Surrogate-model predictions

crystal  system  theory  activation energy for migration [eV]
3C-SiC  interstitial He, q = +2  ML-HSE06  2.25